A fitted model's guesses for real and hypothetical materials (not simulated directly)

ML-r²SCANh run on BiTaO4 [I4_1/amd, #141] finished: static dielectric constant ε0 = 50.1
ML-PBEsol+U run on CuSc2GaO5 [P-6m2] finished: static dielectric constant ε0 = 13.0
ML-r²SCAN and r²SCAN+rVV10 run on Sr2SiSeS3 [Ama2, #40] finished: static dielectric constant ε0 = 10.5
ML-r²SCANh run on ordered Cu2GeSe2.25S0.75 [Cc, #9] finished: static dielectric constant ε0 = 13.4
ML-r²SCAN+U, with HSE06's ε∞ run on FeTeN3 [P4212] finished: static dielectric constant ε0 = 16.8
ML-r²SCAN+U+rVV10 and HSE06 run on AcNpBr4 [Pm, #6] finished: static dielectric constant ε0 = 9.4
ML-r²SCAN+U and HSE06 run on Mn2F5 [Cmcm, #63] finished: static dielectric constant ε0 = 7.1
ML-r²SCAN+U and HSE06 run on LiNpNbCrW2O12 [P-1, #2] finished: static dielectric constant ε0 = 25.5
ML-r2SCAN run on LiNb3O8 [Cmcm] finished: static dielectric constant ε0 = 16.6
ML-r²SCAN and r²SCAN+rVV10 run on RbMgF3 [R-3m, #166] finished: static dielectric constant ε0 = 5.76
ML-r²SCAN and r²SCAN+rVV10 run on CrCd2SiSF8 [C2/m, #12] finished: static dielectric constant ε0 = 7.6
ML-r2SCAN run on LiCdBS3 [Cc, #9] finished: static dielectric constant ε0 = 8.2
ML-r2SCAN run on Sr2BiPO6 [I222] finished: static dielectric constant ε0 = 19.9
ML-r2SCAN run on Na3ZnF5 [I4/mcm] finished: static dielectric constant ε0 = 7.2
ML-r2SCAN run on PtGeS [Pca2_1, #29] finished: static dielectric constant ε0 = 20.7
ML-r2SCAN run on Zn2Pt3O8 [C2/m, #12] finished: static dielectric constant ε0 = 10.6
ML-r²SCAN and r²SCAN+rVV10 run on NaAg2Fe5S9 [P21] finished: static dielectric constant ε0 = 11.5
ML-r2SCAN run on AgBF4 [P3_121, #152] finished: static dielectric constant ε0 = 5.34
ML-r²SCANh run on InAg3W3N10 [Pmmn, #59] finished: static dielectric constant ε0 = 16.9
ML-r2SCAN run on AlHfO3F [Pc] finished: static dielectric constant ε0 = 14.6
ML-r²SCAN+U, with HSE06's ε∞ run on ordered Mg0.75Zn0.25S [Pm-3m, #221] finished: static dielectric constant ε0 = 19.6
ML-r2SCAN run on YBi2O4Cl [P4/mmm, #123] finished: static dielectric constant ε0 = 24.2
ML-r²SCAN and r²SCAN+rVV10 run on K2MgTe2 [Cmc21] finished: static dielectric constant ε0 = 7.5
ML-r²SCAN and r²SCAN+rVV10 run on Cs4Rb8Zn3P6 [P2_1/c, #14] finished: static dielectric constant ε0 = 11.1